Surrogate-model predictions

P6/mmm ThIr5(0001) on Pnnm PtGe2(101) by ML-predicted r2SCAN+rVV10 => work of separation per unit area 3.68 J/m2
CuInO2(11-20) [R-3m]/Ba4Ta2O9(10-10) [P63/m] stack by ML-predicted r2SCAN+rVV10 => work of separation per unit area 0.76 J/m2
Ta(110)/TiSi-terminated Ti5Si3(10−11) by ML-predicted r2SCAN+rVV10 (remark: this method has passed no lab check, and failed one on pairs that react) => interface separation energy 4 J/m2
I-42d CuInSe2(110) on I41/a CaWO4(112) by ML-predicted r2SCAN+rVV10 => work of separation per unit area 0.39 J/m2